Surrogate-model predictions

Task: estimate the ML-predicted HSE06 result for a complex of an Al_C substitution and a Li atom at an interstitial site in C (Fd-3m) (remark: shallow levels aren't counted).
Answer: thermodynamic +1/0 level above the valence band 0.29 eV

Task: estimate the ML-estimated HSE06 result for Fe on the Ga sublattice paired with Hf at a site normally held by Ga at nearest-neighbour distance in hexagonal GaN (remark: shallow levels aren't counted).
Answer: thermodynamic +1/0 level above the valence band 2.14 eV

Q: What does ML-predicted HSE06 give for a Mg atom occupying a Ge site beside substitutional As on the O sublattice in rutile GeO2 (P42/mnm) (remark: shallow levels aren't counted)?
A: The -2/-3 level, VBM-referenced is 3.39 eV.

Task: estimate the surrogate HSE06 result for a single Mo atom replacing B paired with substitutional C on the B site at nearest-neighbour distance in zinc-blende BAs.
Answer: energy released by the reaction C_B(+1) + Mo_B(+1) → C_B–Mo_B(+2) -0.09 eV

Q: What does ML-HSE06 give for a single La atom replacing Ga as a nearest neighbour of Ge substituting for Ga in zinc-blende GaAs?
A: The binding energy with the Fermi level at the conduction band's bottom is 0.06 eV.

Task: estimate the ML-HSE06 result for a complex of one Re atom in place of a host W atom and a single La atom replacing W at nearest-neighbour separation in 2H-WS2 (P63/mmc).
Answer: binding energy (positive if they attract) (between neutral defects) 1.48 eV

Task: estimate the ML-HSE06 result for the first-neighbour pair formed by an interstitial N atom and a single Pt atom replacing Si in 4H-SiC.
Answer: stabilization energy of the pair in Pt_Si(-1) + N_i(0) → Pt_Si–N_i(-1) 1.43 eV

Q: What does estimated HSE06 give for a complex of Sc substituting for O and Y substituting for Sc in cubic Sc2O3 (remark: shallow levels aren't counted)?
A: The -1/-3 level relative to the VBM is 5.48 eV.

Q: What does ML-estimated HSE06 give for Fe on Al's site next to a vacancy of O in alpha-Al2O3 (R-3c)?
A: The pair binding energy for a Fermi level at mid-gap is 1.69 eV.

Task: estimate the ML-estimated HSE06 result for a C_Zr substitution next to Si at a Hf site in Hf0.5Zr0.5O2 in hafnia's polar orthorhombic form, with Hf and Zr in alternate (001) planes.
Answer: binding energy (positive if they attract) (C_Zr(0) + Si_Hf(0) → C_Zr–Si_Hf(0)) 1.11 eV

Q: What does ML-predicted HSE06 give for the Si_Hf substitutional defect as a nearest neighbour of the Sc_Hf substitutional defect in HfO2 (Pca21)?
A: The fixed-charge binding energy for Sc_Hf(+1) + Si_Hf(+1) → Sc_Hf–Si_Hf(+2) is 0.37 eV.

Q: What does ML-HSE06 give for a nearest-neighbor pair of Sn on the Ti site and Ga replacing a Ti atom in rutile TiO2 (P42/mnm)?
A: The binding energy (positive if they attract) (Ga_Ti(-1) + Sn_Ti(0) → Ga_Ti–Sn_Ti(-1)) is -0.05 eV.